Estimated by a model fitted to DFT

Fm-3m PtIn2(111) on P-3m1 CaMg2Sb2(0001) by ML-r2SCAN+rVV10 (remark: this method failed a lab check: work of separation) → work of separation 1.5 J/m²
trinickel diselenide (01-12) grown on Nb₅Te₄(100) by ML-r2SCAN+rVV10 → work of separation 0.8 J/m²
zirconium disilicide (001) grown on IrGe(011) by ML-r2SCAN+rVV10 → work of separation 2.6 J/m²
titanium monoboride (210) grown on NbRu(110) by ML-r2SCAN+rVV10 → work of separation 4.8 J/m²
Pt₃Te₄(0001) grown on cubic tantalum nitride (100) by ML-r2SCAN+rVV10 → work of separation 1.2 J/m²
tantalum diboride (10-11) grown on titanium trialuminide (101) by ML-r2SCAN+rVV10 → work of separation 2.9 J/m²
Co(0001) on NiSi2(110) (fluorite structure) by ML-r2SCAN+rVV10 (remark: this method has passed no lab check, and failed one on pairs that react) → work of separation 4.1 J/m²
titanium monoselenide (10-10) grown on holmium nitride (100) by ML-r2SCAN+rVV10 (remark: this method failed a lab check: work of separation) → work of separation 1.2 J/m²
scandium diboride (0001) grown on ZrMo₂(111) by ML-r2SCAN+rVV10 → work of separation 7.9 J/m²
iridium(111) grown on hafnium disilicide (021) by ML-r2SCAN+rVV10 → work of separation 4.8 J/m²
lanthanum yttrium oxide (110) grown on magnesium germanium phosphide (100) by ML-r2SCAN+rVV10 → work of separation 1.6 J/m²
rhodium(III) sulfide (100) grown on aluminum antimonide (110) by ML-r2SCAN+rVV10 → work of separation 1.1 J/m²
Fd-3m LaRh2(111) on R-3m Ca2Pt3O8(0001) by ML-r2SCAN+rVV10 (remark: this method failed a lab check: work of separation) → work of separation 2.3 J/m²
tantalum digermanide (0001) grown on thulium oxysulfide (0001) by ML-r2SCAN+rVV10 (remark: this method failed a lab check: work of separation) → work of separation 1.6 J/m²
molybdenum disilicide (110) grown on Bi₂Te₂Se(0001) by ML-r2SCAN+rVV10 (remark: this method failed a lab check: work of separation) → work of separation 1.4 J/m²
Cmcm CaAg(010) on Pm-3m VTc(110) by ML-r2SCAN+rVV10 → work of separation 2.2 J/m²
ThRh₃(111) grown on SnSb₂Te₄(0001) by ML-r2SCAN+rVV10 (remark: this method failed a lab check: work of separation) → work of separation 2 J/m²
CaZn₂P₂(0001) grown on platinum(II) sulfide (100) by ML-r2SCAN+rVV10 → work of separation 1.5 J/m²
tungsten(110)–V-terminated A15-structured trivanadium silicide (111) interface by ML-r2SCAN+rVV10 (remark: this method has passed no lab check, and failed one on pairs that react) → work of separation 5.1 J/m²
ZrMo₂(100) grown on tetrairon nitride (100) by ML-r2SCAN+rVV10 → work of separation 4.8 J/m²
Bi₂TeO₆(110) grown on trigonal lanthanum oxide (0001) by ML-r2SCAN+rVV10 → work of separation 1.3 J/m²
PtSn₂(111) grown on dititanium nitride (110) by ML-r2SCAN+rVV10 → work of separation 2.9 J/m²
lutetium niobate (110) grown on strontium oxide (100) by ML-r2SCAN+rVV10 → work of separation 1 J/m²
zinc aluminum telluride (100) grown on cubic cadmium sulfide (110) by ML-r2SCAN+rVV10 → work of separation 0.2 J/m²
ZrRh₃(100) grown on lanthanum copper oxysulfide (001) by ML-r2SCAN+rVV10 (remark: this method failed a lab check: work of separation) → work of separation 2.6 J/m²
dysprosium dihydride (111) grown on gallium fluoride (0001) by ML-r2SCAN+rVV10 (remark: this method failed a lab check: work of separation) → work of separation 2.1 J/m²
P63/mcm Zr5Al3C(0001) on P-3m1 Sb2Te(0001) by ML-r2SCAN+rVV10 → work of separation 1.9 J/m²
Fm-3m NdSe(100) on P63/mmc PtSn(10-11) by ML-r2SCAN+rVV10 → work of separation 2.1 J/m²
yttrium iodide (0001) grown on indium germanate (010) by ML-r2SCAN+rVV10 → work of separation 0.3 J/m²
titanium disilicide (021) [Cmcm] grown on Pd₇Se₄(010) by ML-r2SCAN+rVV10 → work of separation 2.9 J/m²
thorium mononitride (111) grown on TbHg(110) by ML-r2SCAN+rVV10 → work of separation 2.5 J/m²
ruthenium(0001) grown on strontium cyanamide (01-12) by ML-r2SCAN+rVV10 (remark: this method failed a lab check: work of separation) → work of separation 1 J/m²